A fitted model's guesses for possibly hypothetical materials

ML-r²SCAN gives Rb4WO5 (P-1) (remark: without LO-TO splitting) a highest Γ-point phonon frequency of 809 cm⁻¹. ML-r2SCAN+U gives CeV3(BO3)4 (R32) (remark: without LO-TO splitting) a highest Γ-point phonon frequency of 1306 cm⁻¹. ML-r²SCAN predicts that NiSi64 (R-3m) (remark: without LO-TO splitting) has a highest Γ-point phonon frequency of 518 cm⁻¹. ML-r2SCAN+U predicts that Cu3Ta2O8 (I41/a) (remark: without LO-TO splitting) has a highest Γ-point phonon frequency of 820 cm⁻¹. ML-r²SCAN gives NiSi2B3 (Imm2) (remark: without LO-TO splitting) a highest Γ-point phonon frequency of 895 cm⁻¹. ML-r²SCAN gives Hf4CuP (P4/mcc) (remark: without LO-TO splitting) a highest Γ-point phonon frequency of 296 cm⁻¹. ML-HSE predicts that MgMnO3 (R-3) (remark: without LO-TO splitting) has a highest Γ-point phonon frequency of 699 cm⁻¹. ML-r²SCAN predicts that LaMgNa (P-62m) (remark: without LO-TO splitting) has a highest Γ-point phonon frequency of 220 cm⁻¹. ML-r2SCAN+U gives CuV4O11 (I-4m2) (remark: without LO-TO splitting) a highest Γ-point phonon frequency of 1026 cm⁻¹. ML-r²SCAN predicts that CsAg6Pd9W3S5 (P-3) (remark: without LO-TO splitting) has a highest Γ-point phonon frequency of 400 cm⁻¹. ML-r²SCAN gives Ca2ZrTiHf2O10 (P-1) (remark: without LO-TO splitting) a highest Γ-point phonon frequency of 787 cm⁻¹. ML-r²SCAN gives Zr9Ti6P4N4 (P4/mmm) (remark: without LO-TO splitting) a highest Γ-point phonon frequency of 586 cm⁻¹. ML-r2SCAN+rVV10 gives Sr3Zn3Te5Se2 (Pm) (remark: without LO-TO splitting) a highest Γ-point phonon frequency of 225 cm⁻¹. ML-r²SCAN predicts that KPaUO6 (Imma) (remark: without LO-TO splitting) has a highest Γ-point phonon frequency of 808 cm⁻¹. ML-r2SCAN0 predicts that Gd3GaO6 (Cmc21) (remark: without LO-TO splitting) has a highest Γ-point phonon frequency of 677 cm⁻¹. ML-r2SCAN+rVV10 predicts that BaLaCuTeS2 (Cmcm) (remark: without LO-TO splitting) has a highest Γ-point phonon frequency of 268 cm⁻¹.